Output of a DFT surrogate for materials that may not exist

| compound | symmetry | system | theory | remark | result |
|---|---|---|---|---|---|
| P212121 GeF2(100) on F-43m InSb(111)A | - | - | ML-r²SCAN+rVV10 with HSE06 band edges | - | valence band lineup (film measured from the substrate) -2.84 eV |
| MgNPZr | P3m1 | - | ML-r²SCANh | - | ε(0) 28.2 |
| PdS | P42/m | F replacing S (F_{S}), at the defect's most favorable μ limit | ML-r²SCAN with HSE06 band edges | further charges may be stable | formation energy with the Fermi level at midgap 0.09 eV |
| AlBr24Cs8Li4Pu3 | P-1 | - | ML-r²SCAN+rVV10 | - | valence-band hole effective mass 41 m0 |
| amorphous SiO2/HfO2 interface modified by an oxide layer of 75 at.% Nb and 25 at.% Sn on a cation basis | - | - | ML-r²SCAN | a learned potential made the glass; this method failed a lab check; the HfO2 is largely crystalline | threshold voltage shift -0.217 V |
| P21/c Co2Al9(001) on F-43m CdSe(100) | - | - | ML-r²SCAN+rVV10 with HSE06 band edges | this method failed a lab check | n-type Schottky barrier 0.09 eV |
| LiYSc2Te4 | I4/mmm | (301) surface | ML-r²SCAN+rVV10 | - | γ_surf 0.56 J/m^2 |
| Bi solute in Ti at 600 K | - | - | ML-r²SCAN | - | grain boundary segregation free energy -0.38 eV |